Estimates, from a fitted model

For each compound: ML-estimated low-frequency dielectric constant; ML-estimated enthalpy of formation ΔH_f [eV per atom]; ML-estimated room-temperature thermal conductivity [W/(m K)]
Sr5Ta3.47Nb0.53O15 = 34, -3.31, 1.54
Ba3BAsSe7 = 12, -1.31, 0.62
La3Sc3Si2O13 = 16, -3.75, 2.95
ZnS2O7 = 6.5, -1.56, 2.21
AgTa0.41Sb0.59O3 = 50, -1.62, 2.29
Hg7H12Cl2 = 14, 0.02, 1.07
Dy0.2Y0.8H1.6O0.7 = 18, -1.80, 2.67
MgMnO2 = 13, -2.58, 8.7
In2Te3MoS12 = 22, -0.31, 0.97
La0.73Fe0.27MnO3 = 19, -2.72, 3.32
SrHf0.44Ti0.56O3 = 68, -3.56, 4.90
Ti0.25Zr0.25Si0.0625Ge0.1875Sn0.25O2 = 22, -2.79, 3.54
Eu3Co2N5 = 22, -0.90, 7.1
Pb0.75Mg0.25TiSe3 (space group P4mm, tetragonal) = 62, -0.99, 0.66
O6PbTa2 = 80, -2.70, 2.30
Li6Tl4Cr2Mo6O29 = 9, -1.95, 1.19
CrGeTeO6 = 11, -1.75, 6.4
ordered P0.5Sb0.5Ga = 14, -0.35, 11.1
Mg3Ga2P4 = 15, -0.62, 3.88
ZnSiGa0.08P1.92 = 11, -0.42, 15.8
CsLu2O5 = 12, -2.80, 1.86
Hf3Nb0.6Sn0.4O8 = 29, -3.46, 2.44
KCrBiSeO8 = 15, -1.40, 1.29
GeC = 10, 0.12, 536
Mg3GaSi3N7 = 9, -1.31, 10.4
Sr2CuSi2O7 = 7.9, -2.95, 3.29
Hf3MnTePb3S9 = 44, -1.20, 0.78
ErSnTaO6 = 19, -3.01, 4.15
Ca3Nb2MnO9 (space group P-3m1) = 32, -3.09, 1.91
AgI0.94F0.06 = 9, -0.33, 0.207
Cs2K2TeS5 = 7.4, -1.01, 0.63
K2Ni3O(SO4)3 = 6.3, -1.71, 3.77